A fitted model's guesses for possibly hypothetical materials (not first-principles results)

ML-r2SCAN with HSE06 band edges gives the point defect Er_Lu in KLu(SO4)2 [R-3] (at the defect's most favorable μ limit) (remark: further charges may be stable) a formation energy with Fermi level in mid gap of 0.03 eV.
ML-r²SCAN predicts that Cs2NaErF6 [Fm-3m] has an electronic permittivity of 2.21.
ML-r²SCAN gives ScIr7 intermetallic [Fm-3m] a shear modulus of 203 GPa.
ML-HSE predicts that barium potassium fluoride (Ba2KF8) [P1] has an estimated band gap of 2.80 eV.
ML-r2SCAN with HSE06 band edges gives the Nb3Au/InAlP2 (110) interface (remark: this method failed a lab check) an electron barrier of 0.97 eV.
ML-r2SCAN+rVV10 gives a (11-20)-oriented surface of yttrium indium hydride (YInH6) [R-3m] an ionization energy of 5.81 eV.
ML-r2SCAN with HSE06 band edges gives the point defect H_i in Sr2ZnSe2S [Cmc21] (at the defect's most favorable μ limit) (remark: further charges may be stable) a formation energy with Fermi level in mid gap of 1.67 eV.
ML-r²SCAN predicts that amorphous Ge54Al46 oxynitride with 10% N (remark: a learned potential made the glass) has a static dielectric constant of 8.7.